Estimates from a network trained on simulations for known or invented materials

ML-r2SCAN+rVV10 run on cubic SnTe(100) on a trigonal CaSb₂O₆(101̄1) substrate (remark: this method failed a lab check) finished: work of separation = 0.72 J/m²
ML-r2SCAN+rVV10 run on hexagonal WS₂(0001) on a rhombohedral RbYS₂(0001) substrate (remark: this method failed a lab check) finished: work of separation = 0.26 J/m²
ML-r2SCAN+rVV10 run on Fm-3m LiH(100) on Pm-3n W(111) (remark: this method failed a lab check) finished: work of separation = 2.38 J/m²
ML-r2SCAN+rVV10 run on tetragonal AuI(001) on a chalcopyrite CuInTe₂(110) substrate (remark: this method failed a lab check) finished: work of separation = 0.19 J/m²
ML-r2SCAN+rVV10 run on hexagonal Ti(101̄1) on an orthorhombic CoGe₂(111) substrate, lattice match 3 (remark: this method failed a lab check) finished: work of separation = 3.99 J/m²
ML-r2SCAN+rVV10 run on cubic BAs(110) on an orthorhombic RuP₂(101) substrate (remark: this method failed a lab check) finished: work of separation = 2.08 J/m²
ML-r2SCAN+rVV10 run on cubic TiC(100) on a M'-type GdTaO₄(001) substrate (remark: this method failed a lab check) finished: work of separation = 1.32 J/m²
ML-r2SCAN+rVV10 run on pyrite-type PdAs₂(110) on a chalcopyrite CuAlTe₂(110) substrate (remark: this method failed a lab check) finished: work of separation = 1.03 J/m²
ML-r2SCAN+rVV10 run on chalcopyrite AgGaTe₂(101) on a cubic Li₂AgSb(110) substrate (remark: this method failed a lab check) finished: work of separation = 0.77 J/m²
ML-r2SCAN+rVV10 run on corundum-type Cr₂O₃(011̄2) on a tetragonal Cu₂S(100) substrate (remark: this method failed a lab check) finished: work of separation = 0.92 J/m²
ML-r2SCAN+rVV10 run on cubic GaAs(111)A on a hexagonal TaS₂(0001) substrate (remark: this method failed a lab check) finished: work of separation = 0.75 J/m²
ML-r2SCAN+rVV10 run on cubic CaS(100) on a palmierite-type Ba₃V₂O₈(0001) substrate (remark: this method failed a lab check) finished: work of separation = 0.46 J/m²
ML-r2SCAN+rVV10 run on P-6m2 NbN(10-10) on Fd-3m Ge(111) (remark: this method failed a lab check) finished: work of separation = 1.39 J/m²
ML-r2SCAN+rVV10 run on monoclinic Ta₂O₅(100) on an orthorhombic Bi₂GeO₅(100) substrate, lattice match 2 (remark: this method failed a lab check) finished: work of separation = 1.80 J/m²
ML-r2SCAN+rVV10 run on hexagonal ZnO(101̄0) on a tetragonal Ga₂AsP(100) [zincblende (110)] substrate (remark: this method failed a lab check) finished: work of separation = 1.20 J/m²
ML-r2SCAN+rVV10 run on cubic RuAl(110) on a hexagonal WC(112̄0) substrate (remark: this method failed a lab check) finished: work of separation = 5.03 J/m²
ML-r2SCAN+rVV10 run on sillenite-type Bi₁₂GeO₂₀(110) on a trigonal Hf₂N₂S(011̄1) substrate (remark: this method failed a lab check) finished: work of separation = 1.00 J/m²
ML-r2SCAN+rVV10 run on TiSi₂(001) (Fddd) on a face-centered cubic Pd(111) substrate (remark: this method failed a lab check) finished: work of separation = 4.74 J/m²
ML-r2SCAN+rVV10 run on tetragonal BaNb₄O₆(001) on a fcc Cu(110) substrate, lattice match 3 (remark: this method failed a lab check) finished: work of separation = 1.49 J/m²
ML-r2SCAN+rVV10 run on face-centered cubic Au(111) on a tetragonal LaCuOSe(101) substrate (remark: this method failed a lab check) finished: work of separation = 1.08 J/m²
ML-r2SCAN+rVV10 run on Pm-3m CsBr(110) on P-3m1 CaMg2Sb2(10-11) (remark: this method failed a lab check) finished: work of separation = 0.37 J/m²
ML-r2SCAN+rVV10 run on CrB-type NiB(010) on an AlB2-type YbSi₂(112̄0) substrate, lattice match 3 (remark: this method failed a lab check) finished: work of separation = 2.20 J/m²
ML-r2SCAN+rVV10 run on tetragonal TiAlN₂(001) [rock salt (100)] on a cubic LaAlO₃(110) substrate (remark: this method failed a lab check) finished: work of separation = 1.68 J/m²
ML-r2SCAN+rVV10 run on cubic LiBr(110) on a H-phase Ti₂AlN(0001) substrate (remark: this method failed a lab check) finished: work of separation = 1.26 J/m²